# A fitted model's guesses for known or invented materials (not calculations)

Y₂MoO₆ in I4₁/acd, tetragonal by ML-HSE06, on the structure from r2SCAN+U → electronic dielectric constant 3.98
BNaO₂ in R3̄m, rhombohedral by ML-hybrid DFT (HSE06) → electronic dielectric constant 2.27